Provenance: each value below was estimated by a machine-learned model emulating the named method, and none was calculated or measured. Some random noise has been added.

The table lists the estimated HSE E_bind for neutral defects (positive = bound) for a palladium-on-germanium substitution neighboring an indium-on-germanium substitution (Pd_Ge–In_Ge) in zinc-blende SiGe (alloy in an ordered configuration) as about 0.4 eV.
Going by estimated HSE, the binding energy (positive if they attract) (between neutral defects) for substitutional Co on the Ge site complexed with substitutional Sc on the Ge site in zinc-blende Si<sub>0.5</sub>Ge<sub>0.5</sub> (long-range-ordered alloy) should be about 1.0 eV.
Within the estimated HSE approximation, the pairing energy (> 0 is attractive) for neutral pair from neutral constituents for the complex formed by substitutional barium and substitutional zinc (Ba_Si–Zn_Si) in Si takes the value 2.11 eV.
The table lists the estimated HSE complex binding energy (neutral defects, energy cost of separating the pair) for Mo on Ge's site next to interstitial Au in diamond-cubic Ge (Fd-3m) as about 1.29 eV.
For the complex binding energy (energy cost of separating the pair) for neutral pair from neutral constituents for F on Ge's site next to Na on Ge's site in zinc-blende SiGe (F-43m, an ordered alloy), the estimated HSE value is 2.9 eV.
